Machine-learning estimates, not calculations

According to ML-estimated hybrid DFT (HSE06), Al on Si's site next to interstitial N in alpha-quartz SiO2 (P3221) has an E_bind (energy released on pairing) for (Al_Si–N_i)^2+ formed from Al_Si^0 + N_i^2+ of 1.95 eV.
According to ML-predicted hybrid DFT (HSE06), a nearest-neighbor Ca_Zn–Ag_Zn pair in InGaZnO4 (P2/m) (ordered alloy structure) has an E_bind (energy released on pairing) for n-type limit, EF = Ec of 0.05 eV.